Machine-learning estimates, not calculations

## GaN (space group P6$_{3}$mc), Cr$_{\mathrm{i}}$ diffusion, wurtzite, net charge +4
ML-predicted hybrid DFT (HSE06) results
migration barrier: 1.95 eV

## 4H-SiC, nearest-neighbor N$_{\mathrm{C}}$–Te$_{\mathrm{Si}}$ pair
ML-estimated hybrid DFT (HSE06) results
E$_{bind}$ for N$_{\mathrm{C}}^{•}$ + Te$_{\mathrm{Si}}^{×}$ ⇌ (N$_{\mathrm{C}}$–Te$_{\mathrm{Si}}$)$^{•}$ (positive if bound): 1.12 eV

## baddeleyite-type HfO$_{2}$, nearest-neighbor N$_{\mathrm{O}}$–Sc$_{\mathrm{Hf}}$ pair
ML-predicted hybrid DFT (HSE06) results
remark: shallow levels aren't counted
transition level (+5/+4) above E$_{v}$: 0.36 eV

## Si (space group Fd$\bar{3}$m), As$_{\mathrm{i}}$ diffusion, diamond-cubic, net charge 0
ML-predicted hybrid DFT (HSE06) results
migration barrier: 0.38 eV

## monoclinic ZrO2 (space group P21/c), C on O's site next to interstitial Fe
ML-estimated hybrid DFT (HSE06) results
remark: shallow levels aren't counted
transition level (+7/+6) above E$_{v}$: 2.11 eV

## wurtzite AlN (space group P6$_{3}$mc), nearest-neighbor Mn$_{\mathrm{Al}}$–Y$_{\mathrm{Al}}$ pair
surrogate hybrid DFT (HSE06) results
E$_{bind}$ for E$_{F}$ at midgap (positive if bound): 0.06 eV